Machine-learning estimates, not calculations

When Ga on O's site next to interstitial Li in beta-Ga2O3 (space group C2/m) is calculated with estimated HSE06 (remark: shallow levels aren't counted), the (+2/+1) CTL above the VBM is 2.72 eV.
When a nearest-neighbor Be_{Al}–Ba_{Al} pair in wurtzite AlN (space group P6_3mc) is calculated with surrogate HSE06, the E_bind for Ba_{Al}⁰ + Be_{Al}⁰ -> (Ba_{Al}–Be_{Al})⁰ (> 0 is attractive) is 1.49 eV.
We ran ML-estimated HSE06 on a nearest-neighbor Re_{Mo}–F_{S} pair in molybdenite (MoS2) (space group P6_3/mmc) (remark: shallow levels aren't counted) and found that its (+1/0) CTL above the VBM is 0.53 eV.
We ran surrogate HSE06 on a nearest-neighbor N_{O}–C_{O} pair in tetragonal GeO2 and found that its E_bind for C_{O}⁰ + N_{O}⁻¹ -> (C_{O}–N_{O})⁻¹ (> 0 is attractive) is 0.83 eV.
When a nearest-neighbor Cr_{i}–Si_{C} pair in 4H-SiC is calculated with ML-predicted HSE06, the E_bind for Si_{C}⁰ + Cr_{i}⁰ -> (Si_{C}–Cr_{i})⁰ (> 0 is attractive) is 0.6 eV.
When a nearest-neighbor Au_{Ge}–Al_{Ge} pair in diamond-cubic Ge is calculated with surrogate HSE06, the E_bind for Al_{Ge}⁻¹ + Au_{Ge}⁰ + h⁺ -> (Al_{Ge}–Au_{Ge})⁰ (> 0 is attractive) is 0.63 eV.
We ran ML-predicted HSE06 on a nearest-neighbor Cl_{i}–Ge_{B} pair in hexagonal BN and found that its E_bind for Fermi level in the middle of the gap (> 0 is attractive) is 1.01 eV.
When a nearest-neighbor Ni_{i}–W_{Hf} pair in HfO2 (space group Pca2_1) is calculated with ML-estimated HSE06 (remark: shallow levels aren't counted), the (−1/−2) CTL above the VBM is 4.93 eV.
When a nearest-neighbor Si_{i}–Zr_{Si} pair in quartz (SiO2) (space group P3_221) is calculated with ML-HSE06, the E_bind for neutral pair from neutral constituents (> 0 is attractive) is 0.98 eV.
When a nearest-neighbor V_{Zr}–As_{O} pair in monoclinic ZrO2 is calculated with ML-HSE06 (remark: shallow levels aren't counted), the (−1/−3) CTL below the CBM is 1.89 eV.
When a nearest-neighbor Mg_{Zr}–Fe_{Zr} pair in ordered Hf0.5Zr0.5O2 (space group Pc) (chemically ordered alloy) is calculated with ML-predicted HSE06, the E_bind for Fe_{Zr}⁰ + Mg_{Zr}⁻² -> (Fe_{Zr}–Mg_{Zr})⁻² (> 0 is attractive) is 0.29 eV.
We ran ML-HSE06 on a nearest-neighbor Mn_{Sr}–As_{O} pair in antiferrodistortive SrTiO3 (remark: shallow levels aren't counted) and found that its (0/−1) CTL below the CBM is 1.26 eV.
We ran ML-estimated HSE06 on B on Si's site next to Te on N's site in Si2N2O (space group Cmc21) and found that its E_bind for B_{Si}⁰ + Te_{N}⁺² -> (B_{Si}–Te_{N})⁺² (> 0 is attractive) is 2.56 eV.
We ran ML-predicted HSE06 on a nearest-neighbor Sn_{Al}–Sb_{Al} pair in alpha-Al2O3 (space group R-3c) and found that its E_bind for Sb_{Al}⁻² + Sn_{Al}⁻¹ -> (Sb_{Al}–Sn_{Al})⁻³ (> 0 is attractive) is 0.14 eV.
We ran estimated HSE06 on a nearest-neighbor Se_{S}–O_{S} pair in 2H-WS2 and found that its E_bind for Fermi level at the conduction band minimum (> 0 is attractive) is 0.01 eV.
When a nearest-neighbor Y_{Ga}–Al_{Zn} pair in InGaZnO4 (space group P2/m) (chemically ordered alloy) is calculated with ML-predicted HSE06, the E_bind for Al_{Zn}⁺¹ + Y_{Ga}⁰ -> (Al_{Zn}–Y_{Ga})⁺¹ (> 0 is attractive) is 0.07 eV.
When a nearest-neighbor Li_{i}–F_{As} pair in zinc-blende GaAs (space group F-43m) is calculated with ML-estimated HSE06, the E_bind for F_{As}⁰ + Li_{i}⁺¹ -> (F_{As}–Li_{i})⁺¹ (> 0 is attractive) is 0.53 eV.
When Al on Ga's site next to Cu on Ga's site in wurtzite GaN (space group P63mc) is calculated with ML-HSE06, the E_bind for Fermi level at the conduction band minimum (> 0 is attractive) is 0.02 eV.
When an interstitial fluorine atom paired with copper on the cerium site in ceria (cerium(IV) oxide) is calculated with ML-estimated HSE06 (remark: shallow levels aren't counted), the (−2/−3) CTL above the VBM is 2.05 eV.
When N migration by the interstitial mechanism in AlAs (space group F-43m) (zinc-blende, charge -3) is calculated with surrogate r2SCAN, the migration barrier is 1.65 eV.
We ran ML-estimated HSE06 on a nearest-neighbor V_{Ga}–Be_{Ga} pair in zinc-blende GaP and found that its E_bind for Fermi level at the valence band maximum (> 0 is attractive) is 0.8 eV.
When Fe interstitial migration in C (space group Fd-3m) (diamond-cubic, 2+ charge state) is calculated with surrogate r2SCAN, the migration barrier is 2.24 eV.
We ran ML-r2SCAN on Au interstitial migration in WSe2 (space group P6_3/mmc) (bulk 2H, 1+ charge state) and found that its migration barrier is 0.73 eV.
We ran ML-estimated HSE06 on vanadium interstitial migration in Y2O3 (space group Ia-3) (bixbyite, 5+ charge state) and found that its migration barrier is 1.85 eV.